formula, symmetry, method, predicted bandgap energy [eV]
Mg₁₀Cu₉Ge₂Pd₈, I4̄, ML-r²SCAN, 0.00